Surrogate-model predictions

Calculations on a Pd5B2(201) (C2/c)/Na3As(0001) (P63/mmc) stack with surrogate r2SCAN+rVV10 (remark: this method failed a lab check: work of separation) yield an ideal work of separation (W_sep) of 1.5 J/m^2.

Calculations on I4/mmm Y2BiO2(001) on P-3m1 CaI2(0001) with surrogate r2SCAN+rVV10 (remark: this method failed a lab check: work of separation) yield an ideal work of separation (W_sep) of 0.3 J/m^2.